* rhombohedral MgTiO3(0001)/tetragonal Ba2CaWO6(110): ML-r2SCAN+rVV10 with HSE06 band edges valence offset (film less substrate) -0.7 eV
* Pn-3m SiC2N4(100) on R-3m AgScO2(0001): ML-r2SCAN+rVV10 with HSE06 band edges valence offset (film less substrate) -1.6 eV
* Ia-3 Lu2O3(110) on P42/nmc ZrO2(001): ML-r2SCAN+rVV10 with HSE06 band edges valence offset (film less substrate) 0.7 eV
* rhombohedral KDyS2(10-14)/hexagonal CdSe(10-10): ML-r2SCAN+rVV10 with HSE06 band edges (remark: 4f levels left out) valence offset (film less substrate) -0.4 eV
* hexagonal MoTe2(0001)/rhombohedral SnSb2Te4(0001): ML-r2SCAN+rVV10 with HSE06 band edges valence offset (film less substrate) -0.4 eV
* tetragonal InGaSb2(100) [zincblende (110)]/cubic ScNiBi(110): ML-r2SCAN+rVV10 with HSE06 band edges valence offset (film less substrate) -0.5 eV
* hexagonal BN(0001)/cubic La2Zr2O7(110): ML-r2SCAN+rVV10 with HSE06 band edges valence offset (film less substrate) 0.1 eV
* Pca21 ZrO2(210) on Fm-3m NaH(100): ML-r2SCAN+rVV10 with HSE06 band edges valence offset (film less substrate) -1.2 eV
* cubic NaF(100)/orthorhombic Y3TaO7(110): ML-r2SCAN+rVV10 with HSE06 band edges valence offset (film less substrate) -3.0 eV
* hexagonal ZnO(11-20)/orthorhombic Ba3P4(010): ML-r2SCAN+rVV10 with HSE06 band edges valence offset (film less substrate) -2.3 eV
* cubic PbF2(110)/orthorhombic BeAl2O4(010): ML-r2SCAN+rVV10 with HSE06 band edges valence offset (film less substrate) 0.1 eV
* rhombohedral RbHoS2(11-20)/SiC(110) (F-43m): ML-r2SCAN+rVV10 with HSE06 band edges (remark: 4f levels left out) valence offset (film less substrate) -0.6 eV